crystal  symmetry  functional  formation energy per atom [eV per atom]
Ta6TiS8  R-3  ML-PBEsol  -1.10
Ce2Ca2SN6  P-3m1  ML-r2SCAN  -1.24
Pd3InZn15Al2Mg  P4/mbm  ML-r2SCAN  -0.19
Re2Cr4Ta12Si9C9  C2/c  ML-r2SCAN  -0.46
Fr2AgGaF6  R-3m  ML-HSE06+D3  -2.57
NiTi2Sb  P21/m  ML-r2SCAN  -0.47
W2MoAl9Ti8Ta4  Amm2  ML-r2SCAN  -0.33
NbTeCuIn  F-43m  ML-r2SCAN  0.03